Surrogate-model predictions

With ML-estimated HSE06, we obtain for the Sn_C–V_C complex [-2] in SiC (space group P63mc) (4H) a migration enthalpy of 4.45 eV.